Estimates from a network trained on simulations (not calculations):

Formula & Space group & Method & Cohesion energy calculated with SO coupling [eV/atom] \\
\hline
BaRhAuEr2 & P21/m & ML-r²SCAN+rVV10 & 4.8 \\
La2NiRh3Mg4 & P-4m2 & ML-r2SCAN & 4.0 \\
LaTaMn & P63cm & ML-r2SCAN & 4.6 \\
MgCoNi & P21 & ML-r2SCAN & 3.7 \\
Sc3CoIr & Pmmn & ML-r2SCAN & 5.1 \\
TiRuAg4 & C2/m & ML-r2SCAN & 3.7 \\
GaZr2NiRh2Al3 & Cm & ML-r2SCAN & 5.3 \\
Au2V9Se6 & P-62m & ML-r2SCAN & 4.4 \\
Zr8C5O4 & C2/m & ML-r2SCAN & 7.5 \\
Na4CaBi2 & R-3m & ML-r2SCAN & 2.0 \\
La5Fe2O12 & C2/m & ML-r2SCAN & 6.2 \\
CrMo2TeO12 & P1 & ML-r2SCAN & 4.8 \\
W4YNi5 & P4/mmm & ML-r2SCAN & 5.8 \\
NiInTe4 & C2/m & ML-r²SCAN+rVV10 & 2.9 \\
La3YAg4 & P4/mmm & ML-r2SCAN & 3.7 \\
InCO3 & P31 & ML-r2SCAN & 5.2 \\
Pt2VIn & P4/mmm & ML-r2SCAN & 4.9 \\
NaAu(BrO3)4 & P1 & ML-r2SCAN & 2.6 \\
CsGaTeO6 & P312 & ML-r2SCAN & 3.8 \\
YPdAl & R3m & ML-r2SCAN & 4.8 \\
LaCuSbO & P4/nmm & ML-r2SCAN & 5.1 \\
Ni5Pt & Amm2 & ML-r2SCAN & 4.7 \\
Hg2CrTa2S6 & C2/m & ML-r²SCAN+rVV10 & 4.5 \\
Sr2PtSn & P21/m & ML-r2SCAN & 3.7 \\
K2Fr3GaI6 & C2/m & ML-r²SCAN+rVV10 & 2.6 \\
Ag3TiTe4 & P-43m & ML-r²SCAN+rVV10 & 3.2 \\
Zr3Al8Ga4Rh6 & P63mc & ML-r2SCAN & 5.0 \\
MgSc2Cu7BiSb & P2/m & ML-r2SCAN & 3.7 \\
Sr2LaAuO6 & Fm-3m & ML-r2SCAN & 5.0 \\
BaSrBrCl3 & R-3m & ML-r²SCAN+rVV10 & 4.4 \\
Ba3Co3Ge & Cmcm & ML-r2SCAN & 3.4 \\
Ru2ScAl & Fm-3m & ML-r2SCAN & 5.6 \\